La6YAg5 in Cmmm | ML-r2SCAN | lowest volume plasmon energy Ep: 10.7 eV
Cu3NbTe2Se2 in Cmm2 | ML-r2SCAN+rVV10 and r2SCAN | maximum longitudinal piezoelectric stress coefficient: 0.17 C m⁻²
YPt3Si2 in C2/m | ML-r2SCAN | ρλ figure of merit along the worst transport axis: 39.1 ×10⁻¹⁶ Ω m²
a-Si-Al-O-N (cation ratio Si:Al = 92:8, N/(N+O) = 0.28) | ML-r2SCAN+rVV10 (remark: a learned potential made the glass) | mean coordination of the cations: 3.99
Cu2MnFeNd2O8 in P2_1/m | ML-r2SCAN+U (remark: 4f moments left out) | maximum local moment m_max: 3.87 Bohr magnetons
Rb3VO3S in P2_1/m | ML-r2SCAN with spin–orbit coupling | α (VB spin splitting): 0.0000 eV Å
Cs3CaEu4Mo8O32 in P-4m2 | ML-r2SCAN | maximum local moment m_max: 6.3 Bohr magnetons
Os3Si4P3 in Im-3m, Ge_P defect, growth conditions giving the lowest defect formation energy | ML-r2SCAN with HSE06 band edges (remark: further charges may be stable) | defect formation energy at the valence band maximum (q = -1): 1.00 eV
Zr5Ge3(0001) on Cu2ZnSnS4(100) | ML-r2SCAN+rVV10 | interface dipole Δ: -2.27 eV
Zn4Cd4Te7S in P-3 | ML-r2SCAN+rVV10 and r2SCAN | average ħω_LO: 23.3 meV
KCuNbO6 in P42nm | ML-r2SCAN | magnetization: 0.019 T
ZnInBTe2Se2 in P1 | ML-r2SCAN+rVV10 shifted to the HSE06 gap | lowest photon energy with direct absorption coefficient α_dir ≥ 1 μm⁻¹: 2.22 eV